These calculated values have been blurred a little, so none is exact

| formula | system | method | transition level above valence band (+3/+2) [eV] |
|---|---|---|---|
| monoclinic HfO2 | F_O-V_O complex | approximate HSE06 | 3.39 |